Formula, Space group, Case, Theory, Remark, Result
amorphous Al66Se34, -, -, ML-r²SCAN with HSE06's shift, a learned potential made the glass; this method failed a lab check, predicted Tauc optical gap 1.97 eV
trigonal Al2Ni2Te2O9(10-12) surface, P-3m1, from the bulk band edges, ML-HSE06, -, E_vac − E_VBM 7.21 eV
SrGe2As2, P-1, Te on As's site, ML-HSE06, further charges may be stable, transition level ε(0/+) measured from the VBM 0.54 eV
monoclinic NaScCdGe7SeS10, Cm, -, ML-HSE06, -, predicted bandgap energy 1.69 eV
CaScSbS, P4/nmm, -, ML-r2SCAN, -, predicted bandgap energy 0.00 eV
monoclinic PSe3Cl, P21, -, ML-r²SCAN+rVV10, -, effective mass of electrons 1.16 m_e
Au5Sn/O-terminated diamond(100) Schottky contact, -, -, ML-r2SCAN, -, interfacial energy σ -1.28 J/m^2
tetragonal BaSn2O5, I-4m2, Sb_{Sn} center, ML-HSE06, further charges may be stable, transition level ε(0/+) measured from the VBM 3.04 eV